NdCd3InO6 (space group R3m); ML-r2SCAN shifted to the HSE06 gap; photon energy at which the direct absorption coefficient reaches 10 μm⁻¹: 3.60 eV
Cu₄Ga₃AlSe₈ (space group P1, No. 1); ML-DFT (r2SCAN); polaron binding energy for electrons: 5 meV
CMn(SO₄)Al (space group P-1, No. 2); ML-r2SCAN+U; energy separation to the next conduction band of the same spin: 0.03 eV
WBi (space group P-6m2); ML-DFT (r2SCAN); wavelength at the reflectance minimum: 514 nm
Ag₃OsBr₈ (space group C222, No. 21); ML-r2SCAN+rVV10; Debye sound velocity v_D: 1.24 km s⁻¹
SrCu₂Rh (space group Fm-3m, No. 225); ML-DFT (r2SCAN); isochoric specific heat capacity (298 K): 0.307 J g⁻¹ K⁻¹
PtIrTi (space group Pmmn, No. 59); ML-DFT (r2SCAN); density of electronic states at ε_F: 0.570 per eV per atom
O₂Rh₃In₄ (space group P-4m2, No. 115); ML-DFT (r2SCAN); volume: 16.6 Å^3/atom
Cs2HfBrH5 (space group I4mm); ML-r2SCAN+rVV10; crystal density: 4.85 g/cc
Rb18Sn3H12S5O3 (space group Cmcm); ML-r2SCAN+rVV10; VB1–VB2 splitting: 0.001 eV
Ba8Ca2CuP5H6 (space group I-4); ML-r2SCAN+rVV10 shifted to the HSE06 gap; optical anisotropy Δn (589 nm): 0.173
Mg₃PtAu₂ (space group P4/mmm, No. 123); ML-DFT (r2SCAN); ρ_0λ along the best axis: 9.6 ×10⁻¹⁶ Ω m²
Mg₆Ag₄Ge₅Rh₅ (space group I4mm, No. 107); ML-DFT (r2SCAN); optical dielectric constant (imaginary part, 633 nm): 14.2
Au₂As₂S₆ (space group C2/m, No. 12); ML-r2SCAN+rVV10; density of electronic states at ε_F: 0.131 per eV per atom
Ti₂TaO₆ (space group I4₁/amd, No. 141); ML-DFT (r2SCAN); DOS at the Fermi level: 0.235 per eV per atom
Na₇AgSi₄O₁₂ (space group P1, No. 1); ML-DFT (r2SCAN); vibrational contribution to the free energy at 600 K: -43 meV/atom
CsRb₂Na₄Ag₂F₉ (space group Pnma, No. 62); ML-r2SCAN shifted to the HSE06 gap; photon energy at which the direct absorption coefficient reaches 1 μm⁻¹: 5.44 eV
Zr₃Mn₄U₂ (space group P-1, No. 2); ML-DFT-PBEsol; volume: 16.1 Å^3/atom
Yb₃CoNiGe₄ (space group I4/mmm, No. 139); ML-DFT (r2SCAN); elastic constant C12: 48 GPa
VAgPd6 (space group P-6m2); ML-DFT (r2SCAN); reflectivity at 550 nm: 64.6 %
LaMg₇ (space group P3₁, No. 144); ML-DFT (r2SCAN); reflectivity at 550 nm: 75.9 %
Sr₁₃Bi₆O₄ (space group Cm, No. 8); ML-DFT (r2SCAN); vibrational contribution to the free energy at 50 K: 22.5 meV/atom
Sr₅Ru₃O₁₂ (space group Pnma, No. 62); ML-r2SCAN shifted to the HSE06 gap; optical anisotropy Δn (589 nm): 0.71
fcc Al(111)/hexagonal Tb(0001) stack; ML-r2SCAN+rVV10; work function difference (Al minus Tb): 0.77 eV